Surrogate-model predictions

At the ML-hybrid DFT (HSE06) level, a potassium substitutional on boron neighboring a silicon substitutional on boron in zinc-blende BAs (remark: shallow levels aren't counted) shows a transition level above valence band (+1/0) of 0.65 eV.

At the ML-predicted hybrid DFT (HSE06) level, a titanium substitutional on zirconium neighboring a tungsten substitutional on zirconium in monoclinic ZrO2 (space group P21/c, monoclinic) (remark: shallow levels aren't counted) shows a transition level above valence band (+1/0) of 3.48 eV.

At the ML-estimated hybrid DFT (HSE06) level, a cadmium substitutional on boron neighboring interstitial carbon in hexagonal BN (remark: shallow levels aren't counted) shows a transition level above valence band (0/-1) of 3.18 eV.

According to ML-estimated hybrid DFT (HSE06), Be on Hf's site next to Cu on Hf's site in HfZrO4 (space group Pc) (an ordered alloy) (remark: shallow levels aren't counted) has a transition level above valence band (-2/-3) of 1.85 eV.

According to ML-estimated hybrid DFT (HSE06), an arsenic substitutional on silicon neighboring interstitial lithium in low quartz (SiO2) (remark: shallow levels aren't counted) has a transition level above valence band (+1/0) of 2.85 eV.

According to estimated hybrid DFT (HSE06), Li on Ga's site next to Na on Ga's site in wurtzite GaN (space group P63mc) (remark: shallow levels aren't counted) has a transition level above valence band (-1/-2) of 1.58 eV.

According to ML-predicted hybrid DFT (HSE06), an iron substitutional on hafnium neighboring a strontium substitutional on hafnium in HfO2 (space group Pca21, orthorhombic) (remark: shallow levels aren't counted) has a transition level above valence band (0/-1) of 1.28 eV.

According to ML-estimated hybrid DFT (HSE06), a niobium substitutional on aluminum neighboring an aluminum vacancy in rhombohedral LaAlO3 (space group R-3c, rhombohedral) (remark: shallow levels aren't counted) has a transition level above valence band (-2/-3) of 4.93 eV.

At the surrogate hybrid DFT (HSE06) level, substitutional gold neighboring substitutional platinum in diamond cubic Si (remark: shallow levels aren't counted) shows a transition level above valence band (0/-1) of 0.57 eV.

At the surrogate hybrid DFT (HSE06) level, S on P's site next to interstitial Be in zinc-blende GaP (space group F-43m) (remark: shallow levels aren't counted) shows a transition level above valence band (+3/+1) of 0.56 eV.

According to ML-estimated hybrid DFT (HSE06), substitutional germanium neighboring substitutional hydrogen in C (space group Fd-3m, cubic) (remark: shallow levels aren't counted) has a transition level above valence band (-1/-3) of 4.79 eV.

At the ML-predicted hybrid DFT (HSE06) level, silicon on the carbon site neighboring interstitial iron in 4H-SiC (remark: shallow levels aren't counted) shows a transition level above valence band (+3/+2) of 0.08 eV.

According to ML-hybrid DFT (HSE06), Be on In's site next to Zn on In's site in bixbyite In2O3 (space group Ia-3) (remark: shallow levels aren't counted) has a transition level above valence band (0/-1) of 1.6 eV.

According to ML-hybrid DFT (HSE06), a magnesium substitutional on gallium neighboring a scandium substitutional on gallium in beta-Ga2O3 (space group C2/m, monoclinic) (remark: shallow levels aren't counted) has a transition level above valence band (+1/0) of 0.45 eV.

According to ML-predicted hybrid DFT (HSE06), a barium substitutional on gallium neighboring a carbon substitutional on arsenic in CuAu-I ordered InGaAs2 (space group P-4m2, tetragonal) (ordered mixed crystal) (remark: shallow levels aren't counted) has a transition level above valence band (0/-1) of 0.45 eV.

At the ML-estimated hybrid DFT (HSE06) level, a zinc vacancy neighboring interstitial iron in zinc-blende ZnSe (space group F-43m, cubic) (remark: shallow levels aren't counted) shows a transition level above valence band (0/-1) of 1.25 eV.

At the ML-predicted hybrid DFT (HSE06) level, Zr on Ti's site next to interstitial Ni in anatase TiO2 (space group I41/amd) (remark: shallow levels aren't counted) shows a transition level above valence band (+2/+1) of 2.39 eV.

According to ML-estimated hybrid DFT (HSE06), a fluorine interstitial neighboring interstitial manganese in CaF2 (space group Fm-3m, cubic) (remark: shallow levels aren't counted) has a transition level above valence band (+3/+2) of 1.63 eV.

According to estimated hybrid DFT (HSE06), Be on Ga's site next to a vacancy of Zn in InGaZnO4 (space group P2/m) (an ordered alloy) (remark: shallow levels aren't counted) has a transition level above valence band (-2/-3) of 1.81 eV.

According to ML-predicted hybrid DFT (HSE06), a germanium substitutional on aluminum neighboring a strontium substitutional on aluminum in corundum (Al2O3) (remark: shallow levels aren't counted) has a transition level above valence band (+1/0) of 0.83 eV.

At the estimated hybrid DFT (HSE06) level, a silver substitutional on aluminum neighboring interstitial nitrogen in zinc-blende AlAs (space group F-43m, cubic) (remark: shallow levels aren't counted) shows a transition level above valence band (-1/-2) of 1.43 eV.

According to ML-predicted hybrid DFT (HSE06), Li on Cd's site next to Ti on Cd's site in zinc-blende CdTe (space group F-43m) (remark: shallow levels aren't counted) has a transition level above valence band (+1/0) of 1.09 eV.

At the surrogate hybrid DFT (HSE06) level, Re on W's site next to Si on W's site in 2H-WSe2 (space group P63/mmc) (remark: shallow levels aren't counted) shows a transition level above valence band (0/-1) of 0.34 eV.

At the surrogate hybrid DFT (HSE06) level, a gallium substitutional on molybdenum neighboring a titanium substitutional on molybdenum in 2H-MoS2 (remark: shallow levels aren't counted) shows a transition level above valence band (-2/-3) of 0.92 eV.